Calculated results with some random noise added

Within approximate DFT-HSE06, a Ta–Y defect pair (Ta_Zr–Y_Zr) in m-zirconium dioxide is found to have a pairing energy (positive = bound) for n-type limit, E_F = E_c of 0.4 eV.